Estimates for ideal, clean interfaces

Compound & Theory & Remark & Result \\
\hline
Pm-3n Nb3Te(110) on C2/c Pd5B2(100) & ML-estimated r²SCAN+rVV10 & - & work of interfacial separation 4.3 J/m² \\
Rh(001) on Ga2O3(0001) (corundum structure) & ML-estimated r²SCAN+rVV10 & this method failed a lab check: a work of adhesion's change between two substrates & work of separation (WoS) 1.54 J/m² \\
β-Mg2V2O7(001)/tetragonal Bi2O2Te(103) & ML-estimated r²SCAN+rVV10 & - & work of interfacial separation 0.7 J/m² \\
P63/mcm Zr5Si3(10-10) on Fm-3m CaS(100) & ML-estimated r²SCAN+rVV10 & this method failed a lab check: work of separation & work of interfacial separation 1.32 J/m² \\
Al3Sc(111) in contact with N-terminated Ti3AlN(001) (antiperovskite structure) & ML-estimated r²SCAN+rVV10 & this method has passed no lab check, and failed one on pairs that react & work of separation (WoS) 2.46 J/m² \\
orthorhombic FeAl3Si2(001)/cubic SrHg(100) & ML-estimated r²SCAN+rVV10 & - & work of interfacial separation 2.14 J/m² \\
cubic SrHg(100)/bcc Li(100) & ML-estimated r²SCAN+rVV10 & - & work of interfacial separation 1.42 J/m² \\
P6/mmm TaB2(0001) on R-3m Tl2O(0001) & ML-estimated r²SCAN+rVV10 & this method failed a lab check: work of separation & work of interfacial separation 1.44 J/m² \\
P6/mmm YGa2(10-11) on Pm-3m RuAl(110) & ML-estimated r²SCAN+rVV10 & - & work of interfacial separation 3.1 J/m² \\
orthorhombic Fe3C(010)/D022 NbGa3(101) & ML-estimated r²SCAN+rVV10 & - & work of interfacial separation 3.97 J/m² \\
hexagonal WN(10-10)/half-Heusler LiZnN(110) & ML-estimated r²SCAN+rVV10 & this method failed a lab check: work of separation & work of interfacial separation 1.48 J/m² \\
antifluorite Na2Te(111)/monoclinic ZnSiO3(100) & ML-estimated r²SCAN+rVV10 & - & work of interfacial separation 1.5 J/m² \\
I41/amd BaCu2O2(112) on P-62m SrAs(10-10) & ML-estimated r²SCAN+rVV10 & - & work of interfacial separation 1.7 J/m² \\
tetragonal SrGa4(101)/hexagonal Ti5Si3(10-10) & ML-estimated r²SCAN+rVV10 & - & work of interfacial separation 3.04 J/m² \\
α-MoGe2(101)/c-BN(100) & ML-estimated r²SCAN+rVV10 & this method failed a lab check: work of separation & work of interfacial separation 2.49 J/m² \\
tetragonal FePd(001)/cubic ZrC(100) & ML-estimated r²SCAN+rVV10 & - & work of interfacial separation 3.55 J/m² \\